Estimates from a network trained on simulations for possibly hypothetical materials (not simulated directly)

| Formula | Theory | Remark | Electron barrier from the first layer into the second [eV] |
|---|---|---|---|
| InAs1−xPx (x = 0.5)/InP interface, pseudomorphic on InAs(001) | ML-HSE06 with spin–orbit coupling | this method failed a lab check | 0.23 |